A fitted model's guesses for real and hypothetical materials (not first-principles results)

Task: estimate the ML-r²SCAN result for MnZnIn [P6_3/mmc, hexagonal].
Answer: elastic constant C11 148 GPa

Task: estimate the ML-r2SCAN+rVV10 result for Ba5P2S2 [Ima2].
Answer: high-frequency edge of the phonon DOS 284 1/cm

Task: estimate the ML-r²SCAN result for LaRhGe [Imma, orthorhombic].
Answer: absorption cross section per particle volume (C_abs/V) for a small sphere immersed in water, 700 to 1350 nm 5.2 μm²/μm³

Q: What does ML-r2SCAN shifted to the HSE06 gap give for Hf3MoN6 [Cmc21]?
A: The real part of the refractive index for E ∥ c at 589 nm is 3.1.

Task: estimate the ML-r²SCAN result for Zr6SrO2F22 [P6_3mc, hexagonal].
Answer: hole effective mass in the ab plane 35 m₀

Task: estimate the ML-r2SCAN shifted to the HSE06 gap result for RaCaB2O5 [P21/c].
Answer: predicted absorption onset relative to the band gap 0.60 eV

Q: What does ML-r2SCAN+U give for BiAl(BO3)2 [P2_1/m, monoclinic]?
A: The mean phonon frequency is 547 1/cm.

Task: estimate the ML-HSE result for Cs4Gd2TlGeCl15 [I4/mmm, tetragonal].
Answer: predicted minimum direct band gap 4.3 eV

Task: estimate the ML-r²SCAN result for LaRhHf [P-62m, hexagonal].
Answer: cohesive energy 5.9 eV atom⁻¹

Q: What does ML-r²SCAN give for Li3Cu6Ni6Sn4 [P1, triclinic]?
A: The elastic constant C44 is 56 GPa.

Q: What does ML-r²SCAN give for ThMg7 [P2_12_12_1, orthorhombic]?
A: The Debye sound velocity vD is 2.8 km s⁻¹.

Task: estimate the ML-r2SCAN+rVV10 result for Be(0001) on BeAl2O4(101) (olivine structure) (remark: this method failed a lab check).
Answer: min(W_sep, 2γ_metal) 1.2 J/m2